Predictions of a model fitted to DFT:

ML-DFT-HSE06 gives Ba2MgSb2O8 (C2/m) a predicted Eg of 4.13 eV.

ML-DFT-HSE06 gives Mn2V3O8 (P63mc) a predicted Eg of 2.03 eV.

ML-DFT-HSE06 gives orthorhombic Ca1 Te4 Y2 (No. 62) a predicted Eg of 1.39 eV.

ML-DFT-HSE06 gives tetragonal C6 F5 N1 O5 S1 (No. 107) a predicted Eg of 4.61 eV.

ML-DFT-HSE06 predicts that tetragonal Bi1 Fe2 Ga1 W2 (No. 122) has a predicted Eg of 0.84 eV.

ML-HSE06+D3 gives orthorhombic K1 S8 Tl1 W2 Zn2 (No. 26) a predicted Eg of 2.37 eV.

ML-DFT-HSE06 gives monoclinic Mo2 O9 Pr1 Sb1 (No. 15) (remark: 4f levels left out) a predicted Eg of 4.34 eV.

ML-DFT-HSE06 predicts that tetragonal Br1 Hg1 Tl1 (No. 129) has a predicted Eg of 0.60 eV.

ML-DD-RSH-CAM with spin-orbit coupling gives orthorhombic Bi3 Ga1 S6 (No. 36) a predicted Eg of 1.74 eV.

ML-DFT-HSE06 gives orthorhombic Ag1 Cl2 Fr1 (No. 63) a predicted Eg of 3.63 eV.

ML-HSEsol predicts that rhombohedral Ga4 S8 Si1 (No. 160) has a predicted Eg of 1.27 eV.

ML-DFT-HSE06 predicts that monoclinic C12H17VBa4S (No. 4) has a predicted Eg of 2.71 eV.

ML-DFT-HSE06 predicts that monoclinic Nb2 O9 Ra3 Ti1 (No. 12) has a predicted Eg of 0.00 eV.

ML-DFT-HSE06 gives monoclinic C12H12CuN4O4 (No. 15) a predicted Eg of 3.82 eV.

ML-HSE06+D3 predicts that trigonal ordered Cd2Sn0.5Ge0.5S3 (No. 164) has a predicted Eg of 1.11 eV.

ML-DFT-HSE06 predicts that tetragonal Ba2 F2 H4 Mg1 (No. 139) has a predicted Eg of 3.37 eV.

ML-DFT-HSE06 predicts that Sr3Ga2NbO9 (Pmmn) has a predicted Eg of 0.00 eV.

ML-G0W0 with spin-orbit coupling predicts that monoclinic Cr2 O1 Se4 Si1 (No. 12) has a predicted Eg of 1.27 eV.

ML-DD-r2SCANH with spin-orbit coupling predicts that tetragonal ordered MgTe0.125Se0.25S0.625 (No. 111) has a predicted Eg of 3.98 eV.

ML-DFT-HSE06 predicts that tetragonal Cs3 Cu1 F12 Sr4 (No. 121) has a predicted Eg of 3.89 eV.

ML-DD-r2SCANH with spin-orbit coupling gives Dy2YGa3Mo3O18 (P4nc) (remark: 4f levels left out) a predicted Eg of 3.91 eV.

ML-DFT-HSE06 predicts that orthorhombic Au1 Bi1 Na2 (No. 63) has a predicted Eg of 0.52 eV.

ML-DFT-HSE06 predicts that tetragonal Br5 Cl1 Cs2 Sn1 (No. 107) has a predicted Eg of 2.53 eV.

ML-DFT-HSE06 predicts that triclinic Ca1 Cd5 O18 Zr4 (No. 1) has a predicted Eg of 3.94 eV.

ML-DFT-HSE06 predicts that RbAlGeO4 (Pna21) has a predicted Eg of 5.73 eV.

ML-DFT-HSE06 predicts that tetragonal In2 Li1 P1 Te2 (No. 119) has a predicted Eg of 1.58 eV.

ML-DFT-HSE06 predicts that rhombohedral PdSe (palladium(II) selenide) (No. 160) has a predicted Eg of 0.00 eV.

ML-G0W0 with spin-orbit coupling predicts that orthorhombic Ga1 N4 Ta1 Zn2 (No. 36) has a predicted Eg of 3.54 eV.

ML-DFT-HSE06 predicts that monoclinic Ba1 Cu4 S3 (No. 9) has a predicted Eg of 1.40 eV.

ML-DFT-HSE06 predicts that monoclinic Mn1 Rh2 Te6 (No. 12) has a predicted Eg of 0.00 eV.

ML-DFT-HSE06 predicts that hexagonal As1 Nb6 S6 Se1 (No. 174) has a predicted Eg of 0.00 eV.

ML-DFT-HSE06 gives monoclinic Be2 H5 K1 (No. 5) a predicted Eg of 5.75 eV.